| crystal | space group | method | vibrational free energy F_vib at T = 50 K [meV per atom] |
|---|---|---|---|
| Al2Si2O9H4 | Cc | ML-r²SCAN+rVV10 | 146.7 |
| AgGdBaTeO2 | Cmcm | ML-r²SCAN+rVV10 | 32.7 |
| HgV7Tl21BeS30 | Cm | ML-r²SCAN+rVV10 | 28.3 |
| ZnNiMgF6 | P42nm | ML-r²SCAN+U | 54.1 |
| Co5RuO12 | P-1 | ML-r²SCAN+U+rVV10 | 82.8 |
| Cs2Ni3Se4 | P63/mmc | ML-r²SCAN+rVV10 | 26.6 |
| TmSr2NaO5 | Immm | ML-r2SCAN | 49.0 |
| RhScCa3O6 | R-3c | ML-r2SCAN | 61.2 |
| La2CoO4 | Fd-3m | ML-r²SCAN+U | 47.7 |
| CuNb4Pa3P4 | P4/mcc | ML-r2SCAN | 35.8 |
| MnBaN2 | P21/c | ML-r2SCAN | 55.5 |
| Pb3CuLiF10 | P21/c | ML-r2SCAN | 39.4 |
| W2AlCsO8 | C2/c | ML-r2SCAN | 71.5 |
| AgCuIn2S4 | P21 | ML-r²SCAN+rVV10 | 32.4 |
| Ba2H3Cl | P-3m1 | ML-r²SCAN+rVV10 | 78.5 |
| LaNi2Sn2 | I4/mmm | ML-r2SCAN | 22.4 |
| LaTaO4 | P2/c | ML-r2SCAN | 63.9 |
| Ni5VMn2Ta4O20 | P1 | ML-r²SCAN+U | 68.1 |
| SnHgAg2Se4 | I-42m | ML-r2SCAN | 17.9 |
| ScCaGe2 | Cmcm | ML-r2SCAN | 30.0 |
| ScYLa2O6 | P21/c | ML-r2SCAN | 54.1 |
| VTa2As6O21 | P212121 | ML-r²SCAN+U | 77.1 |
| Rh5Ti6 | Ibam | ML-r2SCAN | 32.4 |
| CaSn2B2O6 | C2/m | ML-r²SCAN+U+rVV10 | 85.5 |
| ZnY3C2 | P63/mmc | ML-r2SCAN | 41.9 |
| Sc3YS6 | P21/m | ML-r2SCAN | 40.8 |
| Tl2SnIBrCl2 | I4mm | ML-r²SCAN+rVV10 | 12.0 |
| Rb2TeBr6 | P-421m | ML-r²SCAN+rVV10 | 13.2 |
| Zr2Ga | P-31m | ML-r2SCAN | 26.8 |
| LaMoO5H | P21/c | ML-r2SCAN | 95.7 |
| InAgSe2 | P-4m2 | ML-r²SCAN+rVV10 | 20.1 |
| ZnMoTeO6 | P21212 | ML-r²SCAN+rVV10 | 66.7 |